Task: estimate the ML-r2SCAN result for Ac₂ClCuO₂ (space group R3̄m, No. 166).
Answer: vibrational free energy F_vib at T = 298 K -19 meV atom⁻¹

Q: What does ML-r2SCAN give for BiCuMg₂ (space group P4/mmm, No. 123)?
A: The transverse elastic wave velocity vt is 1.5 km/s.

Q: What does ML-HSE06 give for Co₄MgO₇ (space group C2/c, No. 15)?
A: The energy of the lowest non-ferromagnetic order relative to the ferromagnetic state is -78 meV per magnetic atom.

Task: estimate the ML-r²SCAN+rVV10 with HSE06 band edges result for the orthorhombic OsP₂(101)/cubic InP(110) heterojunction.
Answer: conduction-band edge of OsP₂ above that of InP 0.3 eV

Task: estimate the ML-r²SCAN+U result for Ca3Y2Si3O12 (space group I41/acd) (at 300 K).
Answer: constant-volume heat capacity 2.4 MJ/(m³ K)

Q: What does ML-r²SCAN with HSE06 band edges give for TaPd2 on 4H-SiC(0001) (remark: this method failed a lab check)?
A: The ΦBp is 1.7 eV.

Q: What does ML-r2SCAN give for Ca₃Ni₂Sb₄Y₂ (space group P3̄m1, No. 164)?
A: The ε2^inter(2 eV) is 12.

Q: What does ML-r2SCAN give for AgBaCaSc (space group Amm2, No. 38)?
A: The ε2^inter(0.75 eV) is 44.

Task: estimate the ML-r2SCAN result for In₂KNaO₄ (space group R3̄m, No. 166).
Answer: αe 11 Å³ per formula unit

Q: What does ML-r²SCAN+U give for CoK₂O₄Pd (space group Amm2, No. 38)?
A: The CB1–CB2 separation within the CBM spin channel is 0.0 eV.

Q: What does ML-r²SCAN+rVV10 give for GeS₄Sr₃ (space group I422, No. 97)?
A: The vibrational free energy F_vib at T = 100 K is 24 meV atom⁻¹.

Q: What does ML-r2SCAN give for Co₂Ni₆Si₂V (space group Immm, No. 71)?
A: The magnetic polarization J is 0.01 T.